Estimates for ideal, clean interfaces

ML-predicted r2SCAN+rVV10 predicts that trigonal CaI2(0001) on top of rhombohedral RbTmO2(0001) has a work of separation of 0.16 J/m².